Estimates for ideal, clean interfaces

We ran ML-predicted r2SCAN+rVV10 on La(001) bonded to olivine-structured BeAl2O4(101) (remark: this method failed a lab check: a work of adhesion's change between two substrates) and found that its interfacial work of separation is 1.78 J/m2.

When a hexagonal MoN(10-11)/hexagonal MoC(11-20) junction is calculated with ML-predicted r2SCAN+rVV10, the interfacial work of separation is 4.37 J/m2.

When a monoclinic Cu2GeSe3(010)/Nowotny–Juza LiZnP(110) junction is calculated with ML-predicted r2SCAN+rVV10, the interfacial work of separation is 1.4 J/m2.

We ran ML-predicted r2SCAN+rVV10 on a tetragonal Fe2B(001)/monoclinic ScNbO4(110) junction (remark: this method failed a lab check: work of separation) and found that its interfacial work of separation is 1.45 J/m2.

We ran ML-predicted r2SCAN+rVV10 on an orthorhombic LaRhO3(100)/sulvanite-type Cu3VSe4(110) junction and found that its interfacial work of separation is 1.22 J/m2.

When a rhombohedral Bi(0001)/SiC(110) [F-43m] junction is calculated with ML-predicted r2SCAN+rVV10 (remark: this method failed a lab check: work of separation), the interfacial work of separation is 1.08 J/m2.

When an orthorhombic CaTi2O4(001)/cubic BaSe(100) junction is calculated with ML-predicted r2SCAN+rVV10 (remark: this method failed a lab check: work of separation), the interfacial work of separation is 1.17 J/m2.

When a half-Heusler YPtSb(110)/orthorhombic Sb2Se3(100) junction is calculated with ML-predicted r2SCAN+rVV10, the interfacial work of separation is 0.93 J/m2.